Approximate values from a learned model (not simulated directly)

Crystal, Space group, Method, Electronic polarizability [Å³ per formula unit]
Ra3Zr2S7, I4/mmm, ML-HSE06, 50.4
Be6VCu3O7F4, Pmna, ML-HSE06, 20.4
CuAlP2Se6, R3, ML-r²SCAN and r²SCAN+rVV10, 37.3
calcium tin oxide (CaSn2O5), Cmcm, ML-HSE06, 12.0
Y2NbSbO8, P3, ML-r2SCAN, 18.9
sodium scandium sulfide (NaScS2), P6_3/mmc, ML-HSE06, 11.4
GePdO4, C2/c, ML-r2SCAN, 11.2
silver plutonium fluoride (Ag3PuF7), Cm, ML-HSE06, 15.6